# ML estimates (not calculations)

ML-r2SCAN+rVV10 run on P63/mmc Er(0001) on P-3m1 SnS2(0001) (remark: this method failed a lab check) finished: interface separation energy = 4.4 J/m2
ML-DFT (r2SCAN) run on a-ZrO2 with a Mo3Re metal gate (remark: a learned potential made the glass) finished: ideal work of separation with unrelaxed surfaces = 3.0 J/m2
ML-DFT (r2SCAN) run on Ba12Sc2FeSbAs3 (space group Pnma) finished: modulus of rigidity = 9 GPa
ML-DFT (r2SCAN) run on MnSn2Se4 (space group C2/m) finished: modulus of rigidity = 14 GPa
ML-DFT (r2SCAN) run on Lu3IrS2 (space group Immm) finished: modulus of rigidity = 53 GPa
ML-hybrid DFT (HSE06) run on RbLiF2 (space group Cmcm), (001) surface, from the bulk band edges finished: ionization energy = 8.4 eV
ML-DFT (r2SCAN) run on Sr2PtO4 (space group Pbca) finished: formation energy per atom = -2.1 eV atom⁻¹
ML-DFT (r2SCAN) run on Ca2HfPd4 (space group R3m) (remark: without LO-TO splitting) finished: highest-frequency Γ mode without LO–TO splitting = 222 cm⁻¹
ML-DFT (r2SCAN) run on Ag, dilute-limit S incorporation finished: solution energy E_sol (elemental solute reference) = 0.4 eV
ML-DFT (r2SCAN) run on Cu, dilute-limit Mo incorporation finished: solution energy E_sol (elemental solute reference) = 2.0 eV
ML-r2SCAN+rVV10 run on AgGaAl2Sb2Se2 (space group P-4m2) finished: incompressibility = 58 GPa
ML-DFT (r2SCAN) run on Rb2HfO3 (space group Cmc2_1) finished: high-frequency dielectric constant ε∞ (r2SCAN) = 2.9
ML-r2SCAN with HSE06's shift run on non-crystalline Si0.74La0.26O0.73N0.76 (remark: a learned potential made the glass; this method failed a lab check) finished: estimated Tauc band gap = 4.5 eV
ML-HSE06 on a learned potential's paths run on Hg2BeS3 (space group Cc), Be vacancy migration, ion charge: 2, path: the easiest finished: activation energy for migration = 1.4 eV
ML-r2SCAN+rVV10 with HSE06 band edges run on BaF2(111) on top of tetragonal PbTiO3(100) finished: hole barrier from BaF2 into PbTiO3 = -3.5 eV
ML-r2SCAN with hybrid band edges run on a-Tm0.9Ba0.1O1.45 on GaN (remark: a learned potential made the glass; this method failed a lab check; 4f levels left out) finished: conduction band discontinuity (Tm0.9Ba0.1O1.45 minus GaN) = 1.5 eV
ML-DFT (r2SCAN) run on LiAl4Os5 (space group P2_12_12_1) finished: incompressibility = 230 GPa
ML-DFT (r2SCAN) run on amorphous Sb46B40P7Ba7 oxide (remark: a learned potential made the glass) finished: static dielectric constant = 11
ML-DFT (r2SCAN) run on GaAg2H3S2O10 (space group R3m) finished: me* = 0.5 m_e
ML-r2SCAN with HSE06 band edges run on Zn8Al15CrO32 (space group R-3m), Zn_Cr center, growth conditions most conducive to defect formation (remark: further charges may be stable) finished: formation energy with the Fermi level at midgap = 0.2 eV
ML-DFT (r2SCAN) run on V5CoMoPt14Rh4 (space group P2/m) finished: incompressibility = 257 GPa
ML-r2SCAN+rVV10 run on non-crystalline Si68As22Sb10 (at.%) (remark: a learned potential made the glass) finished: mass density (ρ) = 3.8 g/cm3
an ML model of the study of adsorption in HSE06+D4 (starting from r2SCAN's structures) run on CoRh3O6 (space group C2/m), (201) facet finished: E_ads of CO (HSE06+D4) = -2.3 eV
ML-HSE06 + SOC run on SiGe (Ge fraction 0.25)–SiSn (Sn fraction 0.125) heterointerface on Si0.25Ge0.75(001) (remark: this method failed a lab check) finished: electron barrier from Si0.75Ge0.25 into Si0.875Sn0.125 = 0.1 eV
ML-DFT (r2SCAN) run on CuInMo2O8 (space group C2/c) finished: high-frequency dielectric constant ε∞ = 10
ML-DFT (r2SCAN) run on PbRh2S4 (space group P2_1/c) finished: high-frequency dielectric constant ε∞ (r2SCAN) = 16
ML-DFT (r2SCAN) run on Ca3Sn (space group Cmce) finished: Drude plasma energy ħΩ_p = 1.3 eV
ML-DFT (r2SCAN) run on La10Gd2Dy3I5O20 (space group P1), at 300 K finished: lattice thermal conductivity κl in the absence of isotopic disorder = 2.4 W/m·K
an ML model of a calculation of effective masses (r2SCAN on HSE06's structure, without spin-orbit coupling) run on Ba2Ga6Te11 (space group Pnnm) finished: ⟨mh*⟩ = 0.8 m_e
ML-r2SCAN with HSE06 band edges run on HfMo2 on AlGaAs2(001) (remark: this method failed a lab check) finished: electron Schottky barrier = 0.8 eV
ML-DFT (r2SCAN) run on Cs3Cd2HgBi3 (space group Imma), temperature: 300 finished: isotopically pure average lattice thermal conductivity at 300 K (r2SCAN, BTE) = 0.3 W/m·K
ML-hybrid DFT (HSE06) run on Cd4TeSe3 (space group R3m), F on Te's site (remark: further charges may be stable) finished: (+/0) donor level above the valence band = 0.9 eV